Estimates for ideal, clean interfaces

* Ni(111) coating on Ta2C(0001) (anti-CdI2 structure): estimated r2SCAN+rVV10 (remark: this method has passed no lab check, and failed one on pairs that react) interfacial work of separation 5.6 J m⁻²